* Sn in Au at 450 K: ML-r²SCAN ΔG_seg (bulk → GB) -0.35 eV
* two-layer CoNiSe4: ML-r2SCAN+rVV10 (remark: this method failed a lab check) work of adhesion (W_ad) 0.686 J m⁻²
* NaNbO3 (sodium metaniobate) (Cmcm), (100)-oriented surface: ML-r²SCAN surface energy 0.93 J m⁻²
* Na5SiP3 (P2_1/c), neutral phosphorus vacancy defect (v_P), phosphorus-rich environment: ML-r²SCAN E_f 2.83 eV
* amorphous Ga8Te49Se43: ML-r2SCAN+rVV10 (remark: a learned potential made the glass) elastic modulus (E) 18.8 GPa
* a-S0.58Si0.31Se0.11: ML-r2SCAN+D3 (remark: a learned potential made the glass) estimated band gap excluding tail states 2.93 eV
* MgCr2Se4 (I4_1/a): ML-r2SCAN+U mean linear CTE at room temperature 7.6 ppm/°C
* RbAgHfSe3 (P21/c): ML-DD-RSH-CAM with spin-orbit coupling estimated E_gap 1.75 eV
* CaTm5(11-21) (P6/mmm): ML-r2SCAN+rVV10 surface energy 1.16 J m⁻²
* β-AlxIn1−xGaO3 (x = 0.5)/β-(AlxGa1−x)2O3 (x = 0.25) heterojunction on β-Sc2O3(010): an ML model of a dielectric-dependent hybrid+SOC (remark: this method failed a lab check) conduction band step from β-Al0.5In0.5GaO3 to β-Al0.5Ga1.5O3 0.56 eV
* Zr5Al3C2 (Pmmn): ML-PBEsol formation energy from the elements -0.63 eV per atom
* Ge7Sn3O20 (Cmmm): ML-HSE06 formation energy from the elements -1.66 eV per atom
* YAcO2Se (P4mm), neutral selenium vacancy defect (v_Se), selenium-rich environment: ML-r²SCAN E_f 5.25 eV
* Zn15InAl16 (Cm): ML-r2SCANh estimated E_gap 0.00 eV
* SnSe monolayer/NbN(100): ML-r2SCAN+rVV10 unrelaxed interfacial cleavage energy 1.52 J m⁻²
* BaSrAg4Se4 (P312), neutral barium vacancy defect (v_Ba), barium-rich environment: ML-r2SCAN+rVV10 E_f 6.22 eV